Calculated results with some random noise added

m-HfO2, Sc at a site normally held by Hf next to F at a site normally held by O by approximate HSE06 => binding energy (positive if they attract) (Fermi level at mid-gap) 0.23 eV